Neural-network predictions for materials that may not exist:

Compound  Space group  System  Method  Remark  Result
a-(B2O3)0.538(MgO)0.292(SiO2)0.169  -  -  ML-r2SCAN+rVV10  a learned potential made the glass  energy of formation -2.65 eV atom⁻¹
rubidium hafnium fluoride Rb5Hf2F13  C2/m  -  ML-optB86b-vdW  -  ΔEf -3.52 eV atom⁻¹
scandium telluride ScTe  P6_3/mmc  (30-31) face  an ML model of the study of adsorption in HSE06 (starting from r2SCAN's structures)  -  N adsorption energy (HSE06) -1.62 eV
potassium lithium manganese selenide KLiMnSe2  I-4m2  (001) face, from the bulk band edges  ML-DFT-HSE06  -  ionization energy 3.30 eV
NbC(100)/1L-GeS junction  -  -  ML-r2SCAN+rVV10  -  rigid work of separation 0.83 J/m²
IrMo on amorphous ZrO2 with 7 O/nm² between them  -  -  ML-DFT-r2SCAN  a learned potential made the glass; this method failed a lab check  Φm,eff 5.06 eV
amorphous Ag75Al13Ge12 oxide  -  -  ML-DFT-r2SCAN  a learned potential made the glass  ε(0) 14.5
Cu6Zn2Sr3Ba3As8  P4  -  ML-DFT-r2SCAN  -  G-modulus 36.8 GPa
scandium gallium arsenide ScGaAs2  Pmc2_1  -  ML-DFT-r2SCAN  -  static k value 14.5
a-Sc0.39La0.32Ge0.29O0.66N0.66  -  -  ML-r2SCAN+rVV10  a learned potential made the glass  energy of formation -2.26 eV atom⁻¹
Zn2SiO4  Fd-3m  I on O's site  ML-r2SCAN with HSE06 band edges  further charges may be stable  E(+1/0) - E_VBM 4.51 eV
NdHg(111) (Pm-3m)/ZnSb2O6(101) (P4_2/mnm) interface  -  -  ML-r2SCAN+rVV10 with HSE06 band edges  this method failed a lab check; 4f levels left out  electron injection barrier -0.57 eV